Machine-learning estimates, not calculations

Task: estimate the ML-estimated r2SCAN+rVV10 result for Co2FeAl(110)/TaAs(001).
Answer: work of separation 4.6 J/m²

Task: estimate the ML-estimated r2SCAN+rVV10 result for Sr(001) on BaF2(110) (fluorite structure) (remark: this method failed a lab check: a work of adhesion's change between two substrates).
Answer: work of separation 0.7 J/m²

Q: What does ML-estimated r2SCAN+rVV10 give for P-6m2 MoC(10-10) on Pm-3m CuAu3(111)?
A: The work of separation is 2.7 J/m².

Q: What does ML-estimated r2SCAN+rVV10 give for IrSi(011)/BaPdS2(010) (remark: this method failed a lab check: work of separation)?
A: The work of separation is 1.6 J/m².

Q: What does ML-estimated r2SCAN+rVV10 give for the Ta-terminated TaB2(0001)/Be(0001) interface (remark: this method has passed no lab check, and failed one on pairs that react)?
A: The work of separation is 4.5 J/m².

Task: estimate the ML-estimated r2SCAN+rVV10 result for Al(111)/TaGe2(0001).
Answer: work of separation 2.8 J/m²

Q: What does ML-estimated r2SCAN+rVV10 give for LaSb5O12(10-14)/IrF3(10-14)?
A: The work of separation is 2 J/m².

Q: What does ML-estimated r2SCAN+rVV10 give for InSe(0001) (P-6m2)/K3Bi(0001)?
A: The work of separation is 0.4 J/m².

Task: estimate the ML-estimated r2SCAN+rVV10 result for AlB2-type YSi2(11-20)/Ni3Ge(110).
Answer: work of separation 3.7 J/m²

Q: What does ML-estimated r2SCAN+rVV10 give for CoGa(110)/LaBi(100)?
A: The work of separation is 1.4 J/m².

Q: What does ML-estimated r2SCAN+rVV10 give for ThN(100)/Ca2Ta2O7(100) (remark: this method failed a lab check: work of separation)?
A: The work of separation is 1.7 J/m².

Task: estimate the ML-estimated r2SCAN+rVV10 result for TiSe2(0001)/LaCu2(10-10).
Answer: work of separation 1.8 J/m²